Properties predicted by machine learning for possibly hypothetical materials (not first-principles results)

[ML-r²SCAN] Nb4ON in I41md, neutral N vacancy, N-rich: energy of formation = 3.09 eV